Formula  Symmetry  Theory  Total infrared intensity [km/mol]
As1 O10 P1 Ta2  P-1, no. 2  ML-r2SCAN meta-GGA  19206